tetragonal HoSH (P4/nmm, No. 129) was studied in ML-r²SCAN, where its electron polaron binding equals 39 meV.
TlBiCr2O8 (P-3) was studied in ML-r²SCAN+rVV10 and r²SCAN, where its electron polaron binding equals 172 meV.
rhombohedral potassium yttrium selenide KYSe2 (R-3m, No. 166) was studied in ML-r²SCAN+rVV10 and r²SCAN, where its electron polaron binding equals 54 meV.
GaO (P-6m2) was studied in ML-r²SCAN+rVV10 and r²SCAN, where its electron polaron binding equals 58 meV.
Within ML-r²SCAN, orthorhombic ZnSeS2 (Ama2, No. 40) is found to have an electron polaron binding of 27 meV.
Within ML-r²SCAN, cubic intermetallic TiPtIn (F-43m, No. 216) is found to have an electron polaron binding of 10 meV.
Within ML-r²SCAN, MgCN2 (R-3m) is found to have an electron polaron binding of 184 meV.
Within ML-r²SCAN, KGeIO6 (P312) is found to have an electron polaron binding of 147 meV.
Within ML-r²SCAN+rVV10 and r²SCAN, rhombohedral BSb (R-3m, No. 166) is found to have an electron polaron binding of 0 meV.
monoclinic K3InCu5GeS10 (P2/c, No. 13) was studied in ML-r²SCAN, where its electron polaron binding equals 47 meV.
Within ML-r²SCAN, orthorhombic Y2GaAsO7 (Cmc21, No. 36) is found to have an electron polaron binding of 135 meV.
Within ML-r²SCAN+rVV10 and r²SCAN, triclinic Y2Ga2S3O3 (P-1, No. 2) is found to have an electron polaron binding of 93 meV.